* BaZrO3 (space group R-3c), O vacancy, in the growth that favours it most: ML-r2SCAN with HSE06 band edges (remark: further charges may be stable) formation energy with Fermi level in mid gap -1.82 eV
* amorphous TiBiTaOx (Ti:Bi:Ta = 63:19:18): ML-r²SCAN (remark: a learned potential made the glass) static dielectric constant 29.4
* LaYO3(100) (Pnma) deposited on GeS(100) (Pnma): ML-r2SCAN+rVV10 with HSE06 band edges valence offset (film less substrate) -2.54 eV
* (0001) La3Zn3Cu3Rh3W2 surface (space group P312, no. 149): ML-r2SCAN+rVV10 work function 2.84 eV
* amorphous hafnium tellurium oxide (Te/(Hf+Te) = 0.48): ML-r²SCAN (remark: a learned potential made the glass) static dielectric constant 17.1
* Sc4V4SnGe3 (space group P63mc): ML-r²SCAN phonon-limited resistivity at 300 K 115 μΩ cm
* Ba(110) in contact with BeO(10−10): ML-r2SCAN+rVV10 with HSE06 band edges electron barrier 3.63 eV
* NaMgSbTe3 (space group P21/m): ML-r2SCAN+rVV10 energy of formation -0.66 eV/atom
* Pb(111) in contact with YAlO3(010): ML-r2SCAN+rVV10 (remark: this method failed a lab check) work of separation 1.20 J/m²
* Hf3BN5 (space group Pbam, no. 55): ML-r²SCAN mean electron mass 0.60 m_e
* Y (space group I4/mmm, no. 139), Fe as a dilute alloying solute: ML-r²SCAN heat of solution from its element 1.07 eV
* C7H9LiO9S (space group P-1, no. 2): ML-r2SCAN+rVV10, averaged at 300 K mean hole mass 8.4 mₑ
* Ba6Cu2S (space group Pmn2_1, no. 31), V_S migration, path: the easiest: ML-r2SCAN on a learned potential's paths migration barrier 1.78 eV
* In4ON3 (space group P-43m), (111) surface: ML-r2SCAN+rVV10 surface energy 0.86 J/m2
* InMn2Rh (space group Cmcm): ML-r²SCAN plasma frequency 3.09 eV
* interface of Sr0.5Pb0.5ZrO3 with LaLuO3, coherently strained to (001)-oriented SrHfO3: an ML model of a dielectric-dependent hybrid with spin–orbit coupling (remark: this method failed a lab check) electron barrier from the first layer into the second 2.05 eV